Estimates, from a fitted model

Columns: ML-estimated thermal conductivity [W/(m K)]; ML-estimated mean atomic volume [Å³]; ML-estimated Debye temperature [K]
Cs<sub>2</sub>CuBr<sub>2.63</sub>Cl<sub>1.37</sub> | 0.65 35 120
BaLaGeFeO<sub>6</sub> | 2.95 13.6 410
SiNi<sub>3</sub>Sb<sub>7</sub> | 16.4 21 260
Ti<sub>2</sub>LaKSe<sub>6</sub> | 0.61 26 200
GaSe<sub>0.99</sub>Te<sub>0.01</sub> | 12.8 24 210
Pd<sub>2</sub>VGa (#225) | 9.4 14.4 240
Mg<sub>0.8</sub>Ni<sub>0.2</sub>SiN<sub>2</sub>Yb<sub>0.02</sub>O<sub>0.03</sub> | 11.5 10.9 790
Ag3GeP7 | 1.56 19.4 320
Rb<sub>6</sub>OCl<sub>4</sub> | 0.77 33 170
CuBa<sub>3</sub>Rb<sub>2</sub>F<sub>10</sub> | 1.29 18.0 260
YbSb2S2 | 2.86 25 210
NbTaBr<sub>10</sub> | 0.64 31 120
Tl<sub>3</sub>Te<sub>4</sub>Bi (#121) | 0.74 33 120
HfK<sub>2</sub>TeO<sub>6</sub> | 6.1 13.0 550
NdVSb3 | 8.8 24 220
CaGeAs2 | 3.51 24 240
BiBeRb | 4.38 32 190
Ta<sub>2</sub>AlNO<sub>5</sub> | 3.87 10.9 530
ScLa<sub>2</sub>NbSe<sub>7</sub> | 0.68 24 240
H3OCl | 1.67 12.0 290
AgDySrTe<sub>3</sub> | 0.84 30 180
BiCoCs | 1.44 37 110
HfZnSe3 | 1.48 24 210
Mo<sub>2</sub>O<sub>3</sub>S (#156) | 22.1 12.7 450